Estimates, from a fitted model

For each compound: ML-estimated work function [eV]; ML-estimated volume per atom [Å^3]; ML-estimated Debye temperature θ_D [K]
V0.04Cu3Ti0.96 4.53 12.8 355
MgSe2 4.83 22 300
cubic Ni0.1Pt0.9 (Fm-3m, #225) 5.63 14.7 253
WSeBr4 5.20 30 117
Hf3Si 3.62 19.6 270
EuZn4 3.62 19.8 243
CoKP 1.89 23 274
La0.17Ca0.83B6 2.70 10.2 855
Co0.6Mn0.4Te1.88 4.83 23 240
SmZn6 4.19 17.1 354
H6CNCl3O 5.10 12.6 239
Zr2SiTe4 4.66 28 200
Zn(BiTe2)2 4.96 32 161
orthorhombic GeS0.19Se0.81 (Pnma, #62) 5.17 22 229
B13Si2 5.00 9.9 656
Bi1.5Sb0.5Te1.85Se1.15 5.06 31 170
AlTe2Tl 5.05 31 153
Tm1.75Sb0.25S1.85Se1.15 4.73 24 238
Cr2PS 4.71 13.6 433
Nb10Si7 4.29 15.8 519
Mn2P12Zr 5.01 15.5 616
Dy0.2Er0.8H1.96N0.02 2.38 11.4 386
BaCoFSe 3.53 20 248
B2Fe6O9 4.43 9.9 481